ML-r2SCAN predicts that Ho8Ir7Ge in Pm-3m has a modulus of rigidity (G) of 38.8 GPa. ML-r²SCAN+rVV10 predicts that a film of Co(0001) on WO3(−101) (monoclinic tungsten trioxide structure) (remark: this method failed a lab check) has a work of interfacial separation per unit area of 0.88 J m⁻². ML-r²SCAN+rVV10 gives Tl2SrZrS4 in C2/c a conduction-band effective mass of 0.88 m₀. ML-RPBE predicts that the (110) surface of HgBa3Te4 in P-43m has an energy of adsorption of OOH (GGA-RPBE) of 3.38 eV. ML-HSE06 gives NiF3O6(PO4)2 in P2_1/m an optical permittivity ε_opt of 2.89. ML-r2SCAN gives the (101) surface of PbCa2S4 in Imma a γ_surf of 0.47 J m⁻². ML-r2SCAN gives Tc solute in Al at 550 K a free energy of grain boundary segregation of -0.28 eV. ML-r2SCAN gives MnVSe3 in P2_1/m (remark: without LO-TO splitting) a top zone-centre optical mode of 281 cm^-1. ML-r2SCAN predicts that the (10-11) surface of Ti4InSbN2 in P-6m2 has an E_vac − EF of 3.85 eV. ML-HSE06 predicts that CaCd2BeTe4 in P3_121 has an estimated Eg of 2.19 eV. ML-r2SCAN gives TiSi2/diamond(100) an interface energy of 3.53 J m⁻². ML-r²SCAN, quasi-harmonic to first order predicts that Ra2GdTaO6 in Fm-3m has a direction-averaged linear expansion coefficient αL(300 K) computed with the r2SCAN functional of 8.1 10⁻⁶/K. ML-r²SCAN on a learned potential's paths gives Mo migration by the interstitial mechanism in Mo6Al5 in P63/mmc (path: the easiest) a migration energy ΔEm of 0.63 eV. ML-r²SCAN and PBEsol+U gives Cu3SiSe3 in R-3 a static dielectric constant κ of 13.5. ML-r²SCANh predicts that C9H11IO3 in P-1 has a static dielectric constant κ of 3.94. ML-r2SCAN predicts that NbNi5Mo2 in I4/mmm has a plasma energy ħω_p of 4.21 eV.